Machine-learning estimates, not calculations

ML-estimated HSE06 gives a pair made of a substitutional lanthanum impurity at the hafnium site and nitrogen at an interstitial site in m-HfO$_{2}$ a binding energy (positive if they attract) (La_Hf(-1) + N_i(0) → La_Hf–N_i(-1)) of 0.46 eV.
ML-predicted HSE06 predicts that a pair made of a substitutional silicon impurity at the aluminum site and potassium at an interstitial site in theta-Al$_{2}$O$_{3}$ has a binding energy (positive if they attract) (Si_Al(+1) + K_i(+1) → Si_Al–K_i(+2)) of -0.41 eV.